The numbers that follow are not calculations or measurements: all are machine-learned estimates of what the specified method would give. Some random noise has been added.

Entry for Si on the W sublattice and C occupying one Se site side by side in monolayer WSe2: ML-predicted HSE06 pair stabilization energy (energy saved by combining two neutral defects into a neutral complex) = 1.5 eV.
In the case of a defect pair in AlAs (F-43m) with the Ni_i defect next to a single C atom replacing As, the neutral-state binding energy from ML-predicted HSE06 is 2.1 eV.
Density functional theory with ML-predicted HSE06 puts the binding energy (cost of moving the two defects far apart, all species neutral) for the nearest-neighbour configuration of the Cr interstitial and a single Sr atom replacing Si in SiGe at 2.2 eV.
The neutral-state binding energy that ML-predicted HSE06 assigns to the first-neighbour pair formed by a single Co interstitial and a single Cd atom replacing Si in SiGe (F-43m) is about 1.55 eV.
System: the Sb monovacancy immediately neighbouring S substituting for Sb in zinc-blende GaSb; functional: ML-predicted HSE06; pair binding energy (neutral charge states, negative if unbound): 1.3 eV.
With ML-predicted r2SCAN, the segregation energy (dopant energy at the best interface site minus that inside the semiconductor) for one Ru atom in an interstitial position at the interface of NiGe on SiGe(110) (remark: an idealized interface) is -1.89 eV.
With the ML-predicted HSE06 functional, the neutral-state binding energy for the 1NN complex of one Au atom in place of a host In atom with S occupying one As site in In0.5Ga0.5As, with In and Ga in alternate (001) planes (the real alloy is mostly random) works out to 1.0 eV.
Question: For Zr at an interstitial site and the Sc-on-Si substitution on neighbouring sites in silicon, what is the binding energy (energy released when two neutral defects form a neutral pair) in ML-predicted HSE06? Answer: about 2.6 eV.
Next is the first-neighbour pair formed by B substituting for Mo and an added S atom on top of the layer in monolayer MoS2, where ML-predicted HSE06 puts the neutral complex binding energy at about 1.6 eV.
For one Zr atom in an interstitial position as a nearest neighbour of In on the Ge sublattice in Ge (Fd-3m), the ML-predicted HSE06 pairing energy (isolated neutral defects minus neutral pair, positive if bound) is about 1.5 eV.
